| Formula | Symmetry | Case | Theory | Remark | CBM depth below vacuum [eV] |
|---|---|---|---|---|---|
| BaZn₂F₆ | P3̄1m, no. 162 | (101̄0) surface, from the bulk band edges | ML-HSE06 hybrid DFT | - | 1.91 |
| TiW₂SeO₉ | P2₁, no. 4 | (001) surface, from the bulk band edges | ML-r2SCAN meta-GGA | - | 5.59 |
| luzonite-type Ga₃InAs₄ | - | (110) surface, from the bulk band edges | ML-r2SCAN meta-GGA | - | 4.42 |
| antimony tetroxide | Pnna, no. 52 | (010) surface, from the bulk band edges | ML-r2SCAN meta-GGA | - | 3.20 |
| La(TiO3)F | P-62m | (10-10) surface, from the bulk band edges | ML-r2SCAN meta-GGA | - | 2.60 |
| Bi2OS2 | P4/nmm | (100) surface, from the bulk band edges | ML-HSE06 hybrid DFT | - | 3.92 |
| Sr₄GeS₅ | I4, no. 79 | (100) surface, from the bulk band edges | ML-HSE06 hybrid DFT | - | 1.93 |
| Sc3O4Br | Cmcm | (001) surface, from the bulk band edges | ML-r2SCAN meta-GGA | - | 2.59 |
| AsBrS₃ | P3̄1m, no. 162 | (213̄0) surface, from the bulk band edges | ML-r2SCAN+rVV10 | - | 4.90 |
| Nd₆Mg₃GeSe₁₄ | P3, no. 143 | (0001) surface, from the bulk band edges | ML-r2SCAN+rVV10 | 4f levels left out | 3.91 |
| BaLi₂GeSeO₃ | P1, no. 1 | (111̄) surface, from the bulk band edges | ML-HSE06 hybrid DFT | - | 1.46 |
| Bi2S3 | Pnma | (101) surface, from the bulk band edges | ML-r2SCAN+rVV10 | - | 4.54 |
| NiTeO₄ | P2/c, no. 13 | (001) surface, from the bulk band edges | ML-r2SCAN meta-GGA | - | 5.77 |
| Sn₄Te₃Se | P2/c, no. 13 | (001) surface, from the bulk band edges | ML-HSE06 hybrid DFT | - | 3.72 |
| Cu₂CdO₄ | I4₁/a, no. 88 | (001) surface, from the bulk band edges | ML-HSE06 hybrid DFT | - | 5.22 |
| cesium calcium bromide | Pnma, no. 62 | (011) surface, from the bulk band edges | ML-r2SCAN+rVV10 | - | 1.66 |